Regarding AgLu2KO4 (Cmcm), its ML-estimated mean atomic volume is 14.87 Å³.
At room temperature, Pd3EuO4 has an ML-estimated volume per atom of 12.23 Å³.